These calculated values have been blurred a little, so none is exact

When a Si_Hf-La_Zr pair in HZO (space group Pc, no. 7) (chemically ordered alloy) is calculated with approximate HSE06 (remark: the host may rearrange around La_Zr–Si_Hf(+1)), the donor level (0/+1) above Ev is 0.44 eV.
We ran approximate HSE06 on a S_O-Nb_Hf pair in monoclinic hafnium oxide (space group P21/c, no. 14) (remark: Nb_Hf–S_O(+7) may not be converged; a level of Nb_Hf–S_O may be missing) and found that its transition level (+5/+7) above Ev is 0.58 eV.
When a Sr_La-N_O pair in A-lanthanum oxide is calculated with approximate HSE06 (remark: the host may rearrange around N_O–Sr_La(+2); the host may rearrange around N_O–Sr_La(+1)), the double donor level (+1/+2) above Ev is 1.72 eV.
We ran approximate HSE06 on a Mg_Ga-Ca_Ga pair in gallium nitride and found that its double acceptor level (-2/-1) above Ev is 1.55 eV.
We ran approximate HSE06 on a Ti_Al-Mg_Al pair in alpha-alumina (space group R-3c, no. 167) and found that its double acceptor level (-2/-1) above Ev is 6.62 eV.
When P on In's site next to Se on P's site in zinc-blende InP (space group F-43m) is calculated with approximate HSE06, the double donor level (+1/+2) above Ev is -0.1 eV.
We ran approximate HSE06 on a N_Se-Mo_W pair in 2H-tungsten diselenide (space group P63/mmc, no. 194) (remark: at or just beyond a band edge in HSE06) and found that its donor level (0/+1) above Ev is 0.19 eV.
When a Zr_Al-C_N pair in aluminum nitride is calculated with approximate HSE06, the acceptor level (-1/0) above Ev is 5.46 eV.
We ran approximate HSE06 on a Sn_In-Mo_In pair in bixbyite indium oxide (space group Ia-3, no. 206) and found that its transition level (+3/+4) above Ev is 1.14 eV.
We ran approximate HSE06 on Sc on Si's site next to interstitial H in 4H-SiC (space group P63mc) and found that its transition level (-2/0) above Ev is 2.5 eV.
We ran approximate HSE06 on a F_i-V_Ge pair in germanium and found that its donor level (0/+1) above Ev is -0.38 eV.
When a V_Si-B_Ge pair in zinc-blende SiGe (chemically ordered alloy) is calculated with approximate HSE06, the double acceptor level (-2/-1) above Ev is 0.5 eV.
When a S_O-Fe_Ga pair in monoclinic gallium oxide is calculated with approximate HSE06 (remark: Fe_Ga–S_O(+6) may not be converged; Fe_Ga–S_O(+5) may not be converged; the host may rearrange around Fe_Ga–S_O(+5); the host may rearrange around Fe_Ga–S_O(+6)), the transition level (+5/+6) above Ev is 0.2 eV.
We ran approximate HSE06 on the O_F defect in cubic calcium fluoride and found that its acceptor level (-1/0) above Ev is 4.17 eV.
When a V_As-Si_As pair in gallium arsenide is calculated with approximate HSE06, the transition level (-2/0) above Ev is 1.36 eV.
We ran approximate HSE06 on a H_i-Mg_Ti pair in anatase (titanium dioxide) (remark: the host may rearrange around Mg_Ti–H_i(+2); the host may rearrange around Mg_Ti–H_i(+1)) and found that its double donor level (+1/+2) above Ev is 0.86 eV.
When a V_O-Al_Si pair in zircon-type hafnium silicate is calculated with approximate HSE06, the double donor level (+1/+2) above Ev is -0.02 eV.
We ran approximate HSE06 on a V_O-Cl_O pair in monoclinic zirconia (space group P21/c, no. 14) and found that its donor level (0/+1) above Ev is 4.42 eV.
When F on O's site next to interstitial O in cubic Y2O3 (space group Ia-3) is calculated with approximate HSE06 (remark: F_O–O_i(-1) has rearranged away from the named sites; F_O–O_i(-2) has rearranged away from the named sites; at or just beyond a band edge in HSE06), the double acceptor level (-2/-1) above Ev is 6.43 eV.
When C on S's site next to O on S's site in 2H-MoS2 (space group P63/mmc) is calculated with approximate HSE06 (remark: C_S–O_S(0) has its parts in two layers; C_S–O_S(-1) has its parts in two layers), the acceptor level (-1/0) above Ev is 0.47 eV.
When a V_Zn-Si_Zn pair in zinc oxide is calculated with approximate HSE06, the double donor level (+1/+2) above Ev is 0.02 eV.
When As on C's site next to Be on C's site in C (space group Fd-3m) is calculated with approximate HSE06, the donor level (0/+1) above Ev is 2.04 eV.
When a Sr_La-N_O pair in rhombohedral lanthanum aluminate (space group R-3c, no. 167) is calculated with approximate HSE06 (remark: the host may rearrange around N_O–Sr_La(+1)), the transition level (-1/+1) above Ev is 1.52 eV.
We ran approximate HSE06 on a V_N-Ge_Si pair in beta-silicon nitride (space group P63/m, no. 176) and found that its triple acceptor level (-3/-2) above Ev is 4.11 eV.